1. MoMnSr2S6 (I4/mmm, #139): ML-HSE predicted band gap 0.00 eV
2. In2MgSe4 (P-31m, #162): ML-HSE predicted band gap 1.47 eV
3. Ca2SnPF3 (P1): ML-DD-r²SCANH with spin-orbit coupling predicted band gap 2.05 eV
4. Cd10YTe10O2 (P4mm, #99): ML-HSE predicted band gap 0.00 eV
5. TaCu2Te2 (P-3m1, #164): ML-HSE06+D3 predicted band gap 0.00 eV
6. InCdIO6 (P-31c, #163): ML-HSE predicted band gap 2.90 eV
7. Li4C24O15N4H24Te (P1, #1): ML-HSE predicted band gap 2.85 eV
8. TaAlBa2O6 (Fm-3m, #225): ML-evGW0 predicted band gap 5.96 eV
9. CaGeSe2 (Pnma): ML-HSE predicted band gap 1.60 eV
10. Pt4MgSrGe2 (R-3m, #166): ML-HSE predicted band gap 0.00 eV
11. ScGe9Sb7Te20Se (P3m1, #156): ML-HSE predicted band gap 0.79 eV
12. InMgBiBr6 (P-31c, #163): ML-HSE predicted band gap 2.72 eV